Predictions of a model fitted to DFT for real and hypothetical materials (not simulated directly)

With ML-r²SCAN, we obtain for ZrPtSi3 in P2/m, No. 10 an elastic shear modulus of 73 GPa.
Calculations on Nd10Hf2Sn3O25 in P-1, No. 2 with ML-HSE (remark: 4f levels left out) yield a predicted band gap of 5.15 eV.
With an ML model of a dielectric-dependent hybrid with spin–orbit coupling, we obtain for the interface of KTaO3 with SrSnO3 (substrate: PbSnO3(001)) (remark: this method failed a lab check) a barrier height for holes going from KTaO3 to SrSnO3 of 0.56 eV.
Calculations on SrZr2O5 in C2, No. 5 (300 K) with ML-r²SCAN yield an isotope-pure lattice thermal conductivity (LTC) of 1.74 W m⁻¹ K⁻¹.
With ML-r²SCAN+U, we obtain for Be2Cu3AgSn2F16 in P-1 a plasma frequency of 0.54 eV.
With ML-r²SCAN, we obtain for a neutral missing sulfur atom (VS) in Cu12Ge2S5 in R-3m, No. 166 (S-rich) an energy of formation of 2.14 eV.
With ML-r²SCAN+U, we obtain for Zn2FeF6 in C2/m, No. 12 an elastic shear modulus of 26.5 GPa.
With ML-r²SCAN, we obtain for Ta2W5 in I4/mmm, No. 139 a predicted band gap of 0.00 eV.
With ML-DD-r²SCANH, we obtain for CdAl2SiN4 in Pnma, No. 62 a predicted band gap of 4.55 eV.
Calculations on CaTiGeO5 (100) in C2/c, No. 15 (from the bulk band edges) with ML-r²SCAN yield an E_vac − E_VBM of 7.34 eV.
With ML-r²SCAN, we obtain for Ba2SrAl2N4 in Fmmm, No. 69 a r2SCAN high-frequency relative permittivity of 5.68.
With ML-HSE, we obtain for RbYIn5AgS10 in P21/m, No. 11 a predicted band gap of 1.93 eV.
With ML-r²SCAN, we obtain for CaPd2Ge2 (112) in I4/mmm, No. 139 an electron work function of 4.20 eV.
With ML-r²SCAN, we obtain for Ni2AlC in P4/nmm, No. 129 a predicted band gap of 0.00 eV.
With ML-r²SCAN, quasi-harmonic to first order, we obtain for BaTi2GaCO4 in Pm-3m, No. 221 a mean linear thermal expansion coefficient at 300 K from r2SCAN of 9.3 ppm/°C.
Calculations on AlZnBSe2S2 in C2/c, No. 15 with ML-r²SCAN+rVV10 yield a hole eff. mass of 0.94 m_0.
With ML-r²SCAN, we obtain for Ba6IrCu2 (010) in Pnnm, No. 58 a specific surface energy of 0.32 J m-2.
Calculations on a dilute Sn solute in Ti in P63/mmc, No. 194 with ML-r²SCAN yield a solution enthalpy referenced to the pure solute element of -1.10 eV.
With ML-r²SCAN with HSE06 band edges, we obtain for niobium substituting for hafnium (NbHf) in Pb4HfTi3O12 in I4mm, No. 107 (remark: further charges may be stable) an ε(-1/0) − E_v of 3.17 eV.
Calculations on BaGeO2 in Pbcm, No. 57 with ML-r²SCAN, quasi-harmonic to first order yield a mean linear thermal expansion coefficient at 300 K from r2SCAN of 15.1 ppm/°C.
Calculations on Hf2ThN4 in Cmcm, No. 63 (300 K) with ML-r²SCAN yield an isotope-pure lattice thermal conductivity (LTC) of 7.9 W m⁻¹ K⁻¹.
Calculations on amorphous Zn0.67In0.22Zr0.11O1.22 with ML-r²SCAN+rVV10 (remark: a learned potential made the glass) yield a density ρ of 5.91 g/cm³.
With ML-r²SCAN+U, we obtain for TiMn2O6 in P2/c, No. 13 an E_f of -2.33 eV atom⁻¹.
Calculations on the a-La0.6Zr0.4O1.7/GaN heterojunction with ML-r²SCAN with hybrid band edges (remark: a learned potential made the glass; this method failed a lab check) yield a barrier height for electrons going from GaN to La0.6Zr0.4O1.7 of 1.72 eV.